Estimated by a model fitted to DFT

Calculations on R-3m SrSn2As2(0001) on P42/nmc ZrO2(100) with ML-predicted r2SCAN+rVV10 (remark: this method failed a lab check: work of separation) yield a work of separation W_sep of 0.49 J/m2.
Calculations on I4/mmm Sr2TiO4(001) on P-43m Cu3TaS4(100) with ML-predicted r2SCAN+rVV10 yield a work of separation W_sep of 1.03 J/m2.
Calculations on As2O5 (100) with a RbYS2 (10-14) overlayer with ML-predicted r2SCAN+rVV10 yield a work of separation W_sep of 1.48 J/m2.
With ML-predicted r2SCAN+rVV10, we obtain for VNi3 (101) with a Be (10-11) overlayer a work of separation W_sep of 5.15 J/m2.
Calculations on P4132 Nb3Al2C(110) on Pm-3m ZrIr3(110) with ML-predicted r2SCAN+rVV10 yield a work of separation W_sep of 5.18 J/m2.
With ML-predicted r2SCAN+rVV10, we obtain for Cmc21 K2Se3(010) on I41/a CaWO4(001) a work of separation W_sep of 0.5 J/m2.
With ML-predicted r2SCAN+rVV10, we obtain for MgO (100) with a NiSb2 (010) overlayer (remark: this method failed a lab check: work of separation) a work of separation W_sep of 0.43 J/m2.
With ML-predicted r2SCAN+rVV10, we obtain for I4/mcm Nb5Ge3(211) on P63/mmc TlInS2(0001) (remark: this method failed a lab check: work of separation) a work of separation W_sep of 1.16 J/m2.